Estimated by a model fitted to DFT

TaN(10-10) [P-62m] grown on trigonal HfTe<sub>2</sub>(0001) by surrogate r2SCAN+rVV10 -> work of separation 1.36 J/m²
cubic CoSi(100) grown on trigonal CaMg<sub>2</sub>N<sub>2</sub>(10-11) by surrogate r2SCAN+rVV10 (remark: this method failed a lab check: work of separation) -> work of separation 1.38 J/m²
rock-salt ErAs(100) grown on cubic Co<sub>2</sub>MnSi(211) by surrogate r2SCAN+rVV10 -> work of separation 2.35 J/m²
Pm-3m ScPd3(100) on I41/amd Mg2NF(100) by surrogate r2SCAN+rVV10 (remark: this method failed a lab check: work of separation) -> work of separation 1.73 J/m²
tetragonal TiAl<sub>3</sub>(001) grown on paraelectric BaAl<sub>2</sub>O<sub>4</sub>(0001) by surrogate r2SCAN+rVV10 (remark: this method failed a lab check: work of separation) -> work of separation 1.58 J/m²
tetragonal ZrS(001) grown on hexagonal Na<sub>3</sub>As(0001) by surrogate r2SCAN+rVV10 (remark: this method failed a lab check: work of separation) -> work of separation 0.31 J/m²
cubic CuI(111)A grown on hexagonal MoSe<sub>2</sub>(0001) by surrogate r2SCAN+rVV10 -> work of separation 0.23 J/m²
TaN(10-10) [P-6m2] grown on orthorhombic GdAlO<sub>3</sub>(100) by surrogate r2SCAN+rVV10 (remark: this method failed a lab check: work of separation) -> work of separation 1.52 J/m²
Cmc21 Ag2GeS3(100) on Pnnm OsSb2(101) by surrogate r2SCAN+rVV10 -> work of separation 0.97 J/m²
P6222 NbSi2(10-10) on Fm-3m CdF2(110) by surrogate r2SCAN+rVV10 (remark: this method failed a lab check: work of separation) -> work of separation 1.95 J/m²
hexagonal Nb<sub>2</sub>AlC(0001) grown on tetragonal TaAs(103) by surrogate r2SCAN+rVV10 -> work of separation 3.8 J/m²
monoclinic Pt<sub>6</sub>Si<sub>5</sub>(001) grown on hexagonal CaAgP(0001) by surrogate r2SCAN+rVV10 (remark: this method failed a lab check: work of separation) -> work of separation 1.63 J/m²
Fm-3m Au(100) on Fdd2 Sr3P4(110) by surrogate r2SCAN+rVV10 (remark: this method failed a lab check: work of separation) -> work of separation 1.55 J/m²
tetragonal MoSi<sub>2</sub>(001) grown on antifluorite Ir<sub>2</sub>P(110) by surrogate r2SCAN+rVV10 -> work of separation 3.78 J/m²
cubic HoTl(110) grown on bcc W(111) by surrogate r2SCAN+rVV10 -> work of separation 3.46 J/m²
body-centered tetragonal In(101) grown on hexagonal Ni<sub>3</sub>N(11-21) by surrogate r2SCAN+rVV10 -> work of separation 2.64 J/m²
rhombohedral Pt<sub>3</sub>Te<sub>4</sub>(0001) grown on cubic CuBr(111)A by surrogate r2SCAN+rVV10 (remark: this method failed a lab check: work of separation) -> work of separation 0.64 J/m²
tetragonal TiAl(110) grown on orthorhombic Sr<sub>3</sub>P<sub>4</sub>(110) by surrogate r2SCAN+rVV10 (remark: this method failed a lab check: work of separation) -> work of separation 1.43 J/m²
Fd-3m YNi2(100) on Fm-3m ScSb(100) by surrogate r2SCAN+rVV10 -> work of separation 1.98 J/m²
bcc Na(111) grown on CsCl-type TmTl(111) by surrogate r2SCAN+rVV10 -> work of separation 1.09 J/m²
rock-salt NaI(110) grown on orthorhombic ThS<sub>2</sub>(100) by surrogate r2SCAN+rVV10 -> work of separation 0.4 J/m²
AlB2-type YSi<sub>2</sub>(11-20) grown on hexagonal Mg(0001) by surrogate r2SCAN+rVV10 -> work of separation 1.26 J/m²
cubic GaSb(100) grown on cubic LiBr(100) by surrogate r2SCAN+rVV10 -> work of separation 0.22 J/m²
fcc Al(110) grown on cubic MgAu(110) by surrogate r2SCAN+rVV10 -> work of separation 1.76 J/m²
orthorhombic V<sub>3</sub>B<sub>4</sub>(001) grown on hexagonal PtSb(10-10) by surrogate r2SCAN+rVV10 -> work of separation 2.85 J/m²
Pnnm RuP2(010) on R-3m SmSI(0001) by surrogate r2SCAN+rVV10 -> work of separation 0.25 J/m²
Fd-3m LuRh2(110) on P-4m2 InGaSb2(100) [zincblende (110)] by surrogate r2SCAN+rVV10 (remark: this method failed a lab check: work of separation) -> work of separation 2.65 J/m²
α2-Ti<sub>3</sub>Al(10-10) grown on monoclinic Pt<sub>3</sub>Si(11-1) by surrogate r2SCAN+rVV10 -> work of separation 5.16 J/m²
hexagonal Pt<sub>2</sub>B(0001) grown on spinel Mg<sub>2</sub>GeO<sub>4</sub>(111) by surrogate r2SCAN+rVV10 (remark: this method failed a lab check: work of separation) -> work of separation 2.05 J/m²
tetragonal InBi(001) grown on tetragonal Cr<sub>5</sub>B<sub>3</sub>(001) by surrogate r2SCAN+rVV10 -> work of separation 2.37 J/m²
Pd(001)–TaSi<sub>2</sub>(10−11) (C40 structure) interface by surrogate r2SCAN+rVV10 (remark: this method has passed no lab check, and failed one on pairs that react) -> work of separation 4.44 J/m²
cubic SrTiO<sub>3</sub>(110) grown on cubic SnTe(110) by surrogate r2SCAN+rVV10 -> work of separation 0.44 J/m²